# Values estimated by a neural network (not calculations)

Formula  Space group  Functional  Remark  Result
cubic Ni2AuGe3 (111)  No. 224  ML-r2SCAN  -  DFT-r2SCAN adsorption energy of atomic carbon 3.69 eV
amorphous Al0.73Si0.14Sc0.13O1.57  -  ML-HSE06  a learned potential made the glass  predicted band gap including tail states 5.46 eV
Al(110) (Fm-3m) on a CdCl2(0001) (R-3m) substrate  -  ML-r2SCAN+rVV10 with HSE06 band edges  this method failed a lab check  electron Schottky barrier 0.22 eV
NbS in contact with CdS(0001)  -  ML-r2SCAN with HSE06 band edges  this method failed a lab check  electron Schottky barrier 0.00 eV